Estimated by a model fitted to DFT

At the estimated r2SCAN+rVV10 level, P4/mcc TaTe4(110) on I4/mmm In(001) shows a work of separation of 0.6 J/m².
At the estimated r2SCAN+rVV10 level, hexagonal Cr₂AlC(101̄0)/W(110) [Im3̄m] shows a work of separation of 3.7 J/m².
At the estimated r2SCAN+rVV10 level, tetragonal TaMoN(001)/hexagonal SrCuAs(0001) (remark: this method failed a lab check: work of separation) shows a work of separation of 0.7 J/m².
At the estimated r2SCAN+rVV10 level, Cmce CoGe2(201) on P4/mmm NbIr(100) shows a work of separation of 4 J/m².